Estimates for ideal, clean interfaces

Fm-3m Rh(100) on I-42m Cu2ZnGeS4(001) by ML-predicted r2SCAN+rVV10 (remark: this method failed a lab check: work of separation) → ideal work of separation (W$_{sep}$) 1.98 J m-2
tetragonal Hf$_2$Ge(101)/cubic NaBr(100) by ML-predicted r2SCAN+rVV10 (remark: this method failed a lab check: work of separation) → ideal work of separation (W$_{sep}$) 0.57 J m-2
Zn(0001)/Sr-terminated cubic perovskite-type SrMoO$_3$(001) interface by ML-predicted r2SCAN+rVV10 (remark: this method has passed no lab check, and failed one on pairs that react) → separation work 0.97 J m-2
cubic NiMnSb(110)/orthorhombic Pd$_2$B(101) by ML-predicted r2SCAN+rVV10 → ideal work of separation (W$_{sep}$) 2.48 J m-2
tetragonal Hf$_3$Ge$_2$(110)/tetragonal Nb$_5$Si$_3$(100) by ML-predicted r2SCAN+rVV10 → ideal work of separation (W$_{sep}$) 3.76 J m-2
cubic ScPt$_3$(100)/cubic TiRu(110) by ML-predicted r2SCAN+rVV10 → ideal work of separation (W$_{sep}$) 4.74 J m-2
tetragonal TiAl(110)/orthorhombic TiGe$_2$(111) by ML-predicted r2SCAN+rVV10 → ideal work of separation (W$_{sep}$) 2.7 J m-2
tetragonal TiAlN$_2$(110) [rock salt (100)]/orthorhombic PtGeSe(100) by ML-predicted r2SCAN+rVV10 (remark: this method failed a lab check: work of separation) → ideal work of separation (W$_{sep}$) 1.93 J m-2
tetragonal CdSnP$_2$(100)/tetragonal SnF$_4$(001) by ML-predicted r2SCAN+rVV10 → ideal work of separation (W$_{sep}$) 0.38 J m-2
Fm-3m AcH2(111) on P42/mnm RuO2(101) by ML-predicted r2SCAN+rVV10 → ideal work of separation (W$_{sep}$) 3.51 J m-2
R-3m LiPb(11-20) on P63/mmc Be(10-10) by ML-predicted r2SCAN+rVV10 → ideal work of separation (W$_{sep}$) 1.63 J m-2
L12 NbRh$_3$(110)/orthorhombic YSi(111) by ML-predicted r2SCAN+rVV10 → ideal work of separation (W$_{sep}$) 3.93 J m-2
cubic Nb$_3$Sn(110)/body-centered cubic Na(110) by ML-predicted r2SCAN+rVV10 → ideal work of separation (W$_{sep}$) 1.23 J m-2
cubic LaPt$_2$(110)/hexagonal MoN(10$\bar{1}$1) by ML-predicted r2SCAN+rVV10 → ideal work of separation (W$_{sep}$) 2.95 J m-2
delafossite PtCoO$_2$(01$\bar{1}$2)/hexagonal Be(10$\bar{1}$0) by ML-predicted r2SCAN+rVV10 → ideal work of separation (W$_{sep}$) 2.89 J m-2
hexagonal NbB$_2$(11$\bar{2}$0)/monoclinic MoO$_2$(10$\bar{1}$) by ML-predicted r2SCAN+rVV10 → ideal work of separation (W$_{sep}$) 1.94 J m-2
Fm-3m GeTe(110) on R-3m RbSmS2(10-14) by ML-predicted r2SCAN+rVV10 → ideal work of separation (W$_{sep}$) 0.45 J m-2
trigonal Co$_2$AlSi$_2$(0001)/B1 LiF(100) by ML-predicted r2SCAN+rVV10 (remark: this method failed a lab check: work of separation) → ideal work of separation (W$_{sep}$) 0.31 J m-2
MgCu2-type HfMo$_2$(100)/hexagonal Hf$_5$Si$_3$(10$\bar{1}$0) by ML-predicted r2SCAN+rVV10 → ideal work of separation (W$_{sep}$) 4.39 J m-2
orthorhombic TiGe$_2$(010)/rhombohedral ZnGeO$_3$(0001) by ML-predicted r2SCAN+rVV10 (remark: this method failed a lab check: work of separation) → ideal work of separation (W$_{sep}$) 1.01 J m-2
Pnma Cr3C2(001) on Pnnm CrB4(101) by ML-predicted r2SCAN+rVV10 → ideal work of separation (W$_{sep}$) 4.68 J m-2
monoclinic Pt$_5$Se$_4$(001)/cubic K$_2$PdCl$_6$(100) by ML-predicted r2SCAN+rVV10 (remark: this method failed a lab check: work of separation) → ideal work of separation (W$_{sep}$) 0.33 J m-2
cubic BaMoO$_3$(111)/hexagonal Ti(0001) by ML-predicted r2SCAN+rVV10 → ideal work of separation (W$_{sep}$) 2.98 J m-2
face-centered cubic Pt(100)/monoclinic MoO$_2$(10$\bar{1}$) by ML-predicted r2SCAN+rVV10 → ideal work of separation (W$_{sep}$) 2.02 J m-2